a-Te0.7Sb0.17Ge0.13 | an ML model of a learned potential | density (d) 5.74 g/cc
a-Al0.54Si0.25Mg0.21O1.52 | an ML model of a learned potential | density (d) 2.71 g/cc
a-La0.5Mg0.3Si0.12Ta0.08O1.49 | an ML model of a learned potential | density (d) 5.42 g/cc
amorphous Ge33As21Se46 | an ML model of a learned potential | density (d) 4.47 g/cc